Approximate values from a learned model for real and hypothetical materials

ML-DFT-r2SCAN run on Fe15Ag10Mo12W18 (space group C2/m) finished: 11 component of the elastic stiffness tensor in Voigt notation = 336 GPa
ML-DFT-r2SCAN run on Sr4SnSb (space group I4_1/amd) finished: 11 component of the elastic stiffness tensor in Voigt notation = 54 GPa
ML-DFT-r2SCAN run on Ra2HoMn3O6 (space group P4/mmm) finished: 11 component of the elastic stiffness tensor in Voigt notation = 204 GPa
ML-DFT-r2SCAN run on TaMnMo (space group Imma) finished: 11 component of the elastic stiffness tensor in Voigt notation = 330 GPa
ML-DFT-r2SCAN run on Cu6ZnAl (space group P-6m2) finished: 11 component of the elastic stiffness tensor in Voigt notation = 236 GPa
ML-DFT-r2SCAN run on Zr4Cu7 (space group C2/m) finished: 11 component of the elastic stiffness tensor in Voigt notation = 190 GPa
ML-r²SCAN+U run on Mn2Sc2O7 (space group C2/m) finished: 11 component of the elastic stiffness tensor in Voigt notation = 244 GPa
ML-DFT-r2SCAN run on Tm2TeO6 (space group C2) finished: 11 component of the elastic stiffness tensor in Voigt notation = 266 GPa
ML-DFT-r2SCAN run on ZnAg4 (space group C2/m) finished: 11 component of the elastic stiffness tensor in Voigt notation = 140 GPa
ML-DFT-r2SCAN run on La6Lu5In9Si6 (space group Pmm2) finished: 11 component of the elastic stiffness tensor in Voigt notation = 123 GPa
ML-DFT-r2SCAN run on Mg3NiIrRu (space group Pm) finished: 11 component of the elastic stiffness tensor in Voigt notation = 212 GPa
ML-DFT-r2SCAN run on MgZrIn17 (space group P-6m2) finished: 11 component of the elastic stiffness tensor in Voigt notation = 62 GPa
ML-DFT-r2SCAN run on Sc2Zn2Al (space group Cmmm) finished: 11 component of the elastic stiffness tensor in Voigt notation = 136 GPa
ML-DFT-r2SCAN run on LaTiSbO6 (space group P-31c) finished: 11 component of the elastic stiffness tensor in Voigt notation = 263 GPa
ML-DFT-r2SCAN run on Cs2Zn2O3 (space group P43212) finished: 11 component of the elastic stiffness tensor in Voigt notation = 87 GPa
ML-r²SCAN+U run on C7H14MnO12 (space group I4_1/amd) finished: 11 component of the elastic stiffness tensor in Voigt notation = 49 GPa